Calculated results with some random noise added

## wurtzite GaN (space group P63mc), C on N's site next to a vacancy of Ga
approximate HSE06 results
remark: C_N–v_Ga(+4) can rearrange into a lower defect; C_N–v_Ga can rearrange into a lower defect; the host may rearrange around C_N(+3)
binding energy (positive if they attract) (Fermi level at the valence band's top): 6.1 eV

## Hf1 O2 (space group No. 29), complex formed by an interstitial H atom and C on the O site
approximate HSE06 results
binding energy (positive if they attract) (C_O(-2) + H_i(-1) → C_O–H_i(-3)): 0.05 eV

## corundum (Al<sub>2</sub>O<sub>3</sub>), complex formed by Mg on the Al site and Cl on the O site
approximate HSE06 results
binding energy (positive if they attract) (between neutral defects): 8.52 eV

## 4H-SiC, complex formed by N on the C site and Cl on the C site
approximate HSE06 results
binding energy (positive if they attract) (Cl_C(+1) + N_C(+1) → Cl_C–N_C(+2)): 0.01 eV

## quartz (SiO<sub>2</sub>) (space group No. 154), complex formed by an interstitial Li atom and Zr on the Si site
approximate HSE06 results
binding energy (positive if they attract) (Zr_Si(0) + Li_i(0) → Zr_Si–Li_i(0)): 1.25 eV

## monoclinic ZrO2 (space group P21/c), La on Zr's site next to interstitial H
approximate HSE06 results
binding energy (positive if they attract) (La_Zr(-1) + H_i(-1) → La_Zr–H_i(-2)): -0.06 eV

## beta-Si<sub>3</sub>N<sub>4</sub>, complex formed by Hf on the Si site and Ge on the Si site
approximate HSE06 results
binding energy (positive if they attract) (Fermi level at the valence band's top): -0.17 eV

## 2H-MoS<sub>2</sub> (space group No. 194), complex formed by Ti on the Mo site and F on the S site
approximate HSE06 results
binding energy (positive if they attract) (Fermi level at mid-gap): 1.4 eV